At the ML-r2SCAN+rVV10 level, glassy tin gallium silicon indium oxide (Ga/(Sn+Ga+Si+In) = 0.32, Si/(Sn+Ga+Si+In) = 0.1, In/(Sn+Ga+Si+In) = 0.04) (remark: a learned potential made the glass) shows a mass density (ρ) of 5.84 g/cm³.
At the ML-r2SCAN+rVV10 level, amorphous Fe83Zn17 oxide (remark: a learned potential made the glass) shows a mass density (ρ) of 5.26 g/cm³.
At the ML-r²SCAN level, glassy Co–Zr–N (34 at.% Co, 8 at.% Zr and 58 at.% N) (remark: a learned potential made the glass) shows a mass density (ρ) of 5.56 g/cm³.
According to ML-r2SCAN+rVV10, glassy zinc silicon tungsten oxide (Si/(Zn+Si+W) = 0.31, W/(Zn+Si+W) = 0.17) (remark: a learned potential made the glass) has a mass density (ρ) of 4.73 g/cm³.
According to ML-r2SCAN+rVV10, glassy Ag–As–Se (24 at.% Ag, 32 at.% As and 44 at.% Se) (remark: a learned potential made the glass) has a mass density (ρ) of 5.79 g/cm³.
At the ML-r2SCAN+rVV10 level, amorphous Nb3In88Se9 (remark: a learned potential made the glass) shows a mass density (ρ) of 6.46 g/cm³.
At the ML-r2SCAN+rVV10 level, glassy AlSiLaON (30.7 at.% Al, 8.6 at.% Si, 1.6 at.% La, 46.1 at.% O and 13 at.% N) (remark: a learned potential made the glass) shows a mass density (ρ) of 3.23 g/cm³.
At the ML-r2SCAN+rVV10 level, glassy HfON (37.9 at.% Hf, 34.8 at.% O and 27.3 at.% N) (remark: a learned potential made the glass) shows a mass density (ρ) of 10.09 g/cm³.
At the ML-r²SCAN level, melt-quenched amorphous Ti–Sr–Zr (67 at.% Ti, 21 at.% Sr and 12 at.% Zr) (remark: a learned potential made the glass) shows a mass density (ρ) of 4.14 g/cm³.
At the ML-r2SCAN+rVV10 level, glassy tantalum silicon strontium oxide (Si/(Ta+Si+Sr) = 0.22, Sr/(Ta+Si+Sr) = 0.17) (remark: a learned potential made the glass) shows a mass density (ρ) of 6.13 g/cm³.
At the ML-r2SCAN+rVV10 level, glassy AlZrBaON (22.1 at.% Al, 12.5 at.% Zr, 5.6 at.% Ba, 52 at.% O and 7.8 at.% N) (remark: a learned potential made the glass) shows a mass density (ρ) of 4.30 g/cm³.
According to ML-r2SCAN+rVV10, amorphous Al70Te30 oxide (remark: a learned potential made the glass) has a mass density (ρ) of 4.15 g/cm³.
At the ML-r2SCAN+rVV10 level, glassy tantalum titanium zirconium oxide (Ti/(Ta+Ti+Zr) = 0.14, Zr/(Ta+Ti+Zr) = 0.06) (remark: a learned potential made the glass) shows a mass density (ρ) of 7.04 g/cm³.
At the ML-r2SCAN+rVV10 level, glassy titanium calcium aluminum oxide (Ca/(Ti+Ca+Al) = 0.26, Al/(Ti+Ca+Al) = 0.06) (remark: a learned potential made the glass) shows a mass density (ρ) of 3.65 g/cm³.
At the ML-r²SCAN level, melt-quenched amorphous Fe–Co–Zr–Nb (42 at.% Fe, 26 at.% Co, 26 at.% Zr and 6 at.% Nb) (remark: a learned potential made the glass) shows a mass density (ρ) of 7.67 g/cm³.
According to ML-r2SCAN+rVV10, glassy tin gallium zinc oxide (Ga/(Sn+Ga+Zn) = 0.26, Zn/(Sn+Ga+Zn) = 0.21) (remark: a learned potential made the glass) has a mass density (ρ) of 6.17 g/cm³.
At the ML-r2SCAN+rVV10 level, glassy germanium yttrium hafnium oxide (Y/(Ge+Y+Hf) = 0.34, Hf/(Ge+Y+Hf) = 0.22) (remark: a learned potential made the glass) shows a mass density (ρ) of 5.83 g/cm³.
At the ML-r²SCAN level, melt-quenched amorphous Ni–B–P (81 at.% Ni, 5 at.% B and 14 at.% P) (remark: a learned potential made the glass) shows a mass density (ρ) of 8.29 g/cm³.
According to ML-r2SCAN+rVV10, glassy silicon indium oxide (In/(Si+In) = 0.21) (remark: a learned potential made the glass) has a mass density (ρ) of 3.04 g/cm³.
At the ML-r2SCAN+rVV10 level, amorphous Sb35Sn7Te58 (remark: a learned potential made the glass) shows a mass density (ρ) of 5.90 g/cm³.
According to ML-r²SCAN, melt-quenched amorphous Co–Fe–B (64 at.% Co, 5 at.% Fe and 31 at.% B) (remark: a learned potential made the glass) has a mass density (ρ) of 8.00 g/cm³.
At the ML-r2SCAN+rVV10 level, glassy lanthanum titanium zirconium silicon oxide (Ti/(La+Ti+Zr+Si) = 0.22, Zr/(La+Ti+Zr+Si) = 0.1, Si/(La+Ti+Zr+Si) = 0.06) (remark: a learned potential made the glass) shows a mass density (ρ) of 5.61 g/cm³.
At the ML-r2SCAN+rVV10 level, glassy magnesium silicon tin oxide (Si/(Mg+Si+Sn) = 0.36, Sn/(Mg+Si+Sn) = 0.07) (remark: a learned potential made the glass) shows a mass density (ρ) of 3.22 g/cm³.
According to ML-r2SCAN+rVV10, glassy silicon boron germanium oxide (B/(Si+B+Ge) = 0.17, Ge/(Si+B+Ge) = 0.12) (remark: a learned potential made the glass) has a mass density (ρ) of 2.34 g/cm³.
According to ML-r2SCAN+rVV10, glassy AlYHfSiON (16.3 at.% Al, 12.9 at.% Y, 7.3 at.% Hf, 6.4 at.% Si, 28.5 at.% O and 28.5 at.% N) (remark: a learned potential made the glass) has a mass density (ρ) of 5.13 g/cm³.
At the ML-r²SCAN level, melt-quenched amorphous Fe–P–C (76 at.% Fe, 15 at.% P and 9 at.% C) (remark: a learned potential made the glass) shows a mass density (ρ) of 7.10 g/cm³.
At the ML-r2SCAN+rVV10 level, glassy W–Te (13 at.% W and 87 at.% Te) (remark: a learned potential made the glass) shows a mass density (ρ) of 6.02 g/cm³.
According to ML-r2SCAN+rVV10, amorphous Mg14As14Se72 (remark: a learned potential made the glass) has a mass density (ρ) of 4.21 g/cm³.
According to ML-r2SCAN+rVV10, glassy aluminum tantalum hafnium oxide (Ta/(Al+Ta+Hf) = 0.33, Hf/(Al+Ta+Hf) = 0.04) (remark: a learned potential made the glass) has a mass density (ρ) of 5.54 g/cm³.
According to ML-r2SCAN+rVV10, glassy tantalum titanium lanthanum niobium oxide (Ti/(Ta+Ti+La+Nb) = 0.23, La/(Ta+Ti+La+Nb) = 0.17, Nb/(Ta+Ti+La+Nb) = 0.14) (remark: a learned potential made the glass) has a mass density (ρ) of 6.34 g/cm³.
At the ML-r2SCAN+rVV10 level, glassy aluminum magnesium oxide (Mg/(Al+Mg) = 0.26) (remark: a learned potential made the glass) shows a mass density (ρ) of 3.05 g/cm³.
According to ML-r2SCAN+rVV10, amorphous Zn67Al17Ge16 oxide (remark: a learned potential made the glass) has a mass density (ρ) of 4.87 g/cm³.